Estimates for ideal, clean interfaces

crystal; method; remark; result
rhombohedral KSmS2 (0001) deposited on cubic spinel ZnAl2S4 (111); ML-predicted r²SCAN+rVV10; -; work of separation per unit area 0.92 J/m2
Pd (111)/NiSi2 (111) (fluorite structure); ML-predicted r²SCAN+rVV10; this method has passed no lab check, and failed one on pairs that react; interface separation energy 4.16 J/m2
Fm-3m ErSb(100) on Fm-3m PbS(110); ML-predicted r²SCAN+rVV10; this method failed a lab check: work of separation; work of separation per unit area 0.72 J/m2
tetragonal Sr3Ti2O7 (001) deposited on trigonal AgScSe2 (10-14); ML-predicted r²SCAN+rVV10; -; work of separation per unit area 0.86 J/m2